Calculated results with some random noise added

* wurtzite GaN, As_N-Ca_Ga pair: approximate HSE06 (remark: As_N–Ca_Ga can rearrange into a lower defect) binding energy (positive if they attract) (As_N(+1) + Ca_Ga(0) → As_N–Ca_Ga(+1)) 0.57 eV
* θ-Al2O3, Mg at a site normally held by Al as a nearest neighbour of Hf substituting for Al: approximate HSE06 binding energy for Hf_Al(-1) + Mg_Al(-1) → Hf_Al–Mg_Al(-2) -0.24 eV
* monoclinic HfO2 [P21/c], Al_Hf-Ca_Hf complex: approximate HSE06 (remark: the host may rearrange around Al_Hf–Ca_Hf(0); the host may rearrange around Ca_Hf(0)) binding energy with pair and constituents neutral 1.19 eV
* monoclinic ZrO2, nearest-neighbor pair of a Si atom occupying a Zr site and Ca at a Zr site: approximate HSE06 (remark: some electrons of Ca_Zr–Si_Zr(-3) may be the host's own) association energy for Ca_Zr(-2) + Si_Zr(-1) → Ca_Zr–Si_Zr(-3) 0.11 eV
* wurtzite AlN [P63mc], nearest-neighbour configuration of one H atom in an interstitial position and the Ca-on-Al substitution: approximate HSE06 reaction energy gain for Ca_Al(0) + H_i(+1) → Ca_Al–H_i(+1) 1.11 eV
* β-Ga2O3 [C2/m], Ge on the Ga site next to Ti at a Ga site: approximate HSE06 pair binding energy at total charge +1 -0.01 eV
* 4H-SiC, first-neighbour pair formed by an extra N atom between lattice sites and the Ti-on-Si substitution: approximate HSE06 (remark: Ti_Si–N_i can rearrange into a lower defect; N_i can rearrange into a lower defect) neutral-state association energy 1 eV
* silicon, Zn_Si substitutional defect adjacent to Zn substituting for Si: approximate HSE06 binding energy (positive if they attract) (Zn_Si(-1) + Zn_Si(0) → Zn_Si–Zn_Si(-1)) 1.86 eV